Neural-network predictions for known or invented materials (not calculations).

We ran ML-r2SCAN on Li2ScNpO6 (space group R3) and found that its predicted band gap is 1.34 eV.
When AgVGa2S6 (space group I4cm) is calculated with ML-r2SCAN+U, the predicted band gap is 1.03 eV.
When Li₂SnTeO₆ (space group R3) is calculated with ML-r2SCAN, the predicted band gap is 3.13 eV.
When HoLaSe3 (space group R3m) is calculated with ML-r2SCAN+rVV10 (remark: 4f levels left out), the predicted band gap is 1.82 eV.